Rough figures, taken from calculations and perturbed at random

According to approximate HSE06, Al on Ga's site next to P on N's site in wurtzite GaN in P63mc has a pair binding energy (positive = bound) for E_F = E_v + E_g/2 of -0.06 eV.